Surrogate-model predictions

monoclinic HfO2 (space group P21/c), carbon–arsenic complex (C_i–As_Hf) by ML-estimated DFT-HSE06 (remark: shallow levels aren't counted) => transition level above valence band (+5/+3) 1.83 eV